Na3TaO4 in C2/m by ML-r2SCAN => effective hole mass 6.6 mₑ
KRbH2 in P4/mmm by ML-HSE06 => estimated energy gap 3.81 eV
GeMo₂Se₈ in P1̄, triclinic by ML-HSE06 => estimated energy gap 1.19 eV
amorphous SiO₂–HfO₂ dielectric stack incorporating a layer of Nb–Bi–O with cation fractions of 50% Nb and 50% Bi by ML-r2SCAN (remark: a learned potential made the glass; this method failed a lab check; the HfO2 is largely crystalline) => Vth change -0.434 V
Pnma Li3PO4(101) on P42/mnm ZnF2(100), fit 2 by ML-r²SCAN+rVV10 with HSE06 band edges => valence band offset of Li₃PO₄ with respect to ZnF₂ 1.47 eV
Er₅Te₃Tl in P2₁/c, monoclinic by ML-r2SCAN (remark: 4f levels left out) => estimated energy gap 0.00 eV
CaGe₂O₃ in Pmmn, orthorhombic by ML-r2SCAN (remark: without LO-TO splitting) => ω_max(Γ) 693 cm-1
interface between BaO and Ge by ML-r²SCAN with hybrid band edges (remark: a learned potential made the glass; this method failed a lab check) => conduction band offset of BaO with respect to Ge 1.59 eV